Estimates from a network trained on simulations for possibly hypothetical materials (not calculations)

1. CrFeAl6O8 [#65]: ML-r²SCAN+U shifted to the HSE06 gap refractive index n in the crystallographic c direction at λ = 589 nm 1.91
2. C5H8FCsO2 [#19]: ML-r²SCAN+rVV10 shifted to the HSE06 gap refractive index n in the crystallographic c direction at λ = 589 nm 1.56
3. RbHSi2O5 [Pnma]: ML-r²SCAN shifted to the HSE06 gap refractive index n in the crystallographic c direction at λ = 589 nm 1.53
4. Y2Te5O13 [P-1]: ML-r²SCAN+rVV10 shifted to the HSE06 gap refractive index n in the crystallographic c direction at λ = 589 nm 2.12
5. UMgCl6 [#163]: ML-r²SCAN+U shifted to the HSE06 gap refractive index n in the crystallographic c direction at λ = 589 nm 1.79
6. CaPtF6 [R-3]: ML-r²SCAN shifted to the HSE06 gap refractive index n in the crystallographic c direction at λ = 589 nm 1.61
7. ScCsK2Cl6 [#146]: ML-r²SCAN+rVV10 shifted to the HSE06 gap refractive index n in the crystallographic c direction at λ = 589 nm 1.62
8. K2RbCaZr2F13 [P2/m]: ML-r²SCAN shifted to the HSE06 gap refractive index n in the crystallographic c direction at λ = 589 nm 1.47
9. ZnTa2Hf3N8 [#43]: ML-r²SCAN shifted to the HSE06 gap refractive index n in the crystallographic c direction at λ = 589 nm 3.03
10. HgLiTlF6 [#102]: ML-r²SCAN shifted to the HSE06 gap refractive index n in the crystallographic c direction at λ = 589 nm 1.66
11. Pb6Ag3Cu5Ba4K2Br20 [#2]: ML-r²SCAN+rVV10 shifted to the HSE06 gap refractive index n in the crystallographic c direction at λ = 589 nm 2.35
12. AlReSrO6 [#149]: ML-r²SCAN shifted to the HSE06 gap refractive index n in the crystallographic c direction at λ = 589 nm 2.15